Machine-learning estimates, not calculations

When Ti on the Si sublattice in the first coordination shell of a single In atom replacing Si in beta-Si3N4 is calculated with surrogate HSE06 (remark: shallow levels aren't counted), the transition level above valence band (-2/-3) is 5.77 eV.
When the Sc_W-V_W complex in 2H-WS2 [P63/mmc] is calculated with estimated HSE06 (remark: shallow levels aren't counted), the transition level above valence band (-2/-3) is 1.07 eV.
We ran surrogate HSE06 on a vacancy left by a missing Ga atom immediately neighbouring the Br-on-N substitution in wurtzite GaN [P63mc] (remark: shallow levels aren't counted) and found that its transition level above valence band (+1/0) is 1.21 eV.
When a complex of a lanthanum atom occupying a zirconium site and molybdenum at a zirconium site in monoclinic ZrO2 is calculated with ML-HSE06 (remark: shallow levels aren't counted), the transition level above valence band (0/-1) is 3.48 eV.
When Ag on Ga's site next to Na on Ga's site in zinc-blende GaAs is calculated with ML-estimated HSE06 (remark: shallow levels aren't counted), the -3/-4 level, VBM-referenced is 1.31 eV.
We ran ML-HSE06 on the P_Si-Li_i complex in alpha-quartz SiO2 (remark: shallow levels aren't counted) and found that its +2/0 level, VBM-referenced is 4.31 eV.
We ran ML-estimated HSE06 on Al on the Si site paired with substitutional Sb on the C sublattice in 4H-SiC (remark: shallow levels aren't counted) and found that its ε(+2/+1) referenced to the valence band edge is 0.18 eV.
We ran ML-estimated HSE06 on a silicon atom occupying a tin site beside nitrogen substituting for oxygen in tetragonal rutile SnO2 (remark: shallow levels aren't counted) and found that its transition level above valence band (+4/+3) is 0.82 eV.
When a complex of S occupying one As site and Co at an interstitial site at nearest-neighbour separation in cubic AlAs is calculated with ML-predicted HSE06 (remark: shallow levels aren't counted), the (+2/+1) level measured from the valence band maximum is 1.44 eV.
When the first-neighbour pair formed by a vacancy left by a missing Ga atom and Zr substituting for Ga in zinc-blende GaSb is calculated with estimated HSE06 (remark: shallow levels aren't counted), the transition level above valence band (0/-1) is 0.11 eV.
We ran ML-estimated HSE06 on Li on the Ga site next to an interstitial vanadium atom in monoclinic Ga$_{2}$O$_{3}$ (remark: shallow levels aren't counted) and found that its (+/0) donor level above the valence band is 3.01 eV.
We ran ML-HSE06 on Lu on Al's site next to interstitial Cr in α-Al2O3 (remark: shallow levels aren't counted) and found that its +1/0 thermodynamic level (from VBM) is 5.16 eV.
When a Hf_Mg substitution next to a vacant oxygen site in rock-salt MgO is calculated with ML-estimated HSE06 (remark: shallow levels aren't counted), the thermodynamic charge transition level (+3/+2) from the valence band is 2.53 eV.
When Nb on Si's site next to interstitial H in sinoite (Si2N2O) is calculated with estimated HSE06 (remark: shallow levels aren't counted), the +2/+1 thermodynamic level (from VBM) is 2.38 eV.
When the Si-on-Y substitution in the first coordination shell of one Co atom in an interstitial position in cubic Y2O3 [Ia-3] is calculated with estimated HSE06 (remark: shallow levels aren't counted), the ε(-1/-2) − E_V is 4.95 eV.
We ran estimated HSE06 on interstitial Ni next to interstitial Ni in diamond (remark: shallow levels aren't counted) and found that its 0/-1 level, VBM-referenced is 4.36 eV.
We ran estimated HSE06 on the 1NN complex of one Ca atom in place of a host Hf atom with the La-on-Zr substitution in Hf0.5Zr0.5O2 in hafnia's polar orthorhombic form, with Hf and Zr in alternate (001) planes (remark: shallow levels aren't counted) and found that its E(+2/+1) − E_VBM is 0.38 eV.
We ran estimated HSE06 on Fe on Si's site next to O on Si's site in diamond cubic Si (remark: shallow levels aren't counted) and found that its ε(+2/+1) referenced to the valence band edge is 0.24 eV.
We ran surrogate HSE06 on the Mg_Hf-Si_Hf complex in hafnon (HfSiO4) (remark: shallow levels aren't counted) and found that its thermodynamic -2/-3 level above the valence band is 5.79 eV.
We ran ML-estimated HSE06 on a single Mn atom replacing Al directly beside substitutional Hf on the Al site in wurtzite AlN (remark: shallow levels aren't counted) and found that its transition level above valence band (+3/+2) is 0 eV.
When N at a site normally held by O directly beside K substituting for Cu in cuprite (Cu2O) is calculated with estimated HSE06 (remark: shallow levels aren't counted), the 0/-1 ionization level above the VBM is 1.01 eV.
We ran estimated HSE06 on barium on the gallium site next to an arsenic vacancy in In0.5Ga0.5As, with In and Ga in alternate (001) planes (the real alloy is mostly random) (remark: shallow levels aren't counted) and found that its transition level above valence band (+2/+1) is 0.1 eV.
We ran ML-estimated HSE06 on the Cl interstitial and Zr at a site normally held by Sc on neighbouring sites in bixbyite Sc2O3 (remark: shallow levels aren't counted) and found that its location of ε(0/-1) above the valence band edge is 5.27 eV.
We ran ML-HSE06 on O on P's site next to a vacancy of In in zinc-blende InP (remark: shallow levels aren't counted) and found that its position of the 0/-1 level above the VBM is 0.43 eV.